Output of a DFT surrogate for known or invented materials (not calculations)

YWN3 [C2/c, No. 15]; ML-r²SCAN; G: 46.8 GPa